CdCu2SeSiTe3 (Cm, monoclinic)
functional: ML-r2SCAN+rVV10
isotope-pure κph at T = 300 K, averaged over directions (BTE, r2SCAN): 4 W m-1 K-1

In6O12Te(110) surface (I-4, tetragonal)
functional: ML-r²SCAN
surface energy: 1.3 J/m^2

C8H7BrO3 (Pm, monoclinic)
functional: ML-r²SCAN
optical dielectric constant calculated with r2SCAN: 2.9

interface of β-Al0.25In0.5Ga1.25O3 with β-AlInxGa1−xO3 (x = 0.5) on β-Al0.75In0.5Ga0.75O3(010)
functional: an ML model of a dielectric-dependent hybrid with spin–orbit coupling
remark: this method failed a lab check
Ec(β-AlIn0.5Ga0.5O3) - Ec(β-Al0.25In0.5Ga1.25O3): 0.3 eV

Tb/c-BN (001) interface
functional: ML-r²SCAN
interfacial energy: 1.0 J/m^2

amorphous zinc phosphorus germanium indium oxide (P/(Zn+P+Ge+In) = 0.19, Ge/(Zn+P+Ge+In) = 0.09, In/(Zn+P+Ge+In) = 0.07)
functional: ML-r²SCAN
remark: a learned potential made the glass
static dielectric constant: 11

Ba2Cu10O13RhSi3 (P4/mmm, tetragonal)
functional: ML-r²SCAN
remark: without LO-TO splitting
ω_max(Γ): 970 1/cm

amorphous aluminum strontium magnesium silicon oxide (Sr/(Al+Sr+Mg+Si) = 0.27, Mg/(Al+Sr+Mg+Si) = 0.17, Si/(Al+Sr+Mg+Si) = 0.16)
functional: ML-r²SCAN
remark: a learned potential made the glass
formation energy E_f: -3.1 eV atom⁻¹